HfGeGa (space group P6₃mc, #186) by ML-r²SCAN => plasma frequency 4.68 eV
DyGa₂₅Cu₃Sn (space group Cmcm, #63) by ML-r²SCAN+rVV10 => plasma frequency 5.09 eV
MnCrBr₃F₃ (space group C2/m, #12) by ML-r²SCAN+U+rVV10 => plasma frequency 1.97 eV
AgPtCl6 (space group C2/c) by ML-r²SCAN+rVV10 => plasma frequency 0.96 eV
AlZnIr₆PdPtRh₆ (space group P4/mmm, #123) by ML-r²SCAN => plasma frequency 5.39 eV
Th₂RhCu₂ (space group Cmcm, #63) by ML-r²SCAN => plasma frequency 3.49 eV
Pt₂In₃ (space group P3̄m1, #164) by ML-r²SCAN => plasma frequency 5.35 eV
Ba8PtF4 (space group R-3m) by ML-r²SCAN => plasma frequency 1.54 eV